# Neural-network predictions for possibly hypothetical materials (not first-principles results)

Task: estimate the ML-r2SCAN+rVV10 result for tetragonal Ag6 F22 In3 Si2 in I4mm.
Answer: stiffness coefficient c66 10.4 GPa

Q: What does ML-r2SCAN with HSE06 band edges give for S-site F (F_S) in orthorhombic Hf2 N2 S1 in Immm (in the growth that favours it most) (remark: further charges may be stable)?
A: The formation energy at the VBM for charge state 0 is 1.93 eV.

Task: estimate the ML-r2SCAN+rVV10 shifted to the HSE06 gap result for rhombohedral Al2 Bi3 La3 S12 in R3m.
Answer: refractive index in the long-wavelength limit 2.81

Task: estimate the ML-DFT (r2SCAN) result for orthorhombic Ni1 Ta1 Ti1 in Imma.
Answer: predicted energy gap including spin-orbit interaction 0.00 eV

Task: estimate the ML-DFT (r2SCAN) result for tetragonal Co2 Ga10 Nb3 Zr7 in P4/mmm.
Answer: product of electrical resistivity ρ and carrier mean free path λ 28.5 ×10⁻¹⁶ Ω m²

Q: What does ML-r2SCAN with spin–orbit coupling give for orthorhombic Ag1 S4 Sc1 Sn1 in Imma?
A: The spin splitting of the conduction band is 0.0 meV.

Task: estimate the ML-r2SCAN+U result for orthorhombic Bi1 Cr1 O8 Pt1 Sr3 in Amm2.
Answer: ΘD from the first moment of the phonon DOS 563 K

Q: What does ML-r2SCAN+rVV10 and HSE06 give for O16H12CoN8 in P-1?
A: The summed IR intensity ΣI_IR is 26647 km/mol.

Task: estimate the ML-r2SCAN+U result for Sr2NpO5 in P21/c.
Answer: volume 15.8 Å³ per atom

Task: estimate the ML-DFT (r2SCAN) result for rhombohedral Ce1 K2 O12 Te3 in R-3m (at 300 K).
Answer: phonon frequency at which cumulative κ_lat reaches 50% of the total 76.0 1/cm

Q: What does ML-r2SCAN+rVV10, against HSE06's band edges give for Sb-site Fe (Fe_Sb) in tetragonal ordered In0.5Ga0.5Sb in P-4m2?
A: The depth ΔE of the deepest defect level from the closer of Ec and Ev is 0.126 eV.

Q: What does ML-DFT (r2SCAN) give for cubic Ir1 Nb1 Ru4 in F-43m?
A: The modulus of elasticity is 390 GPa.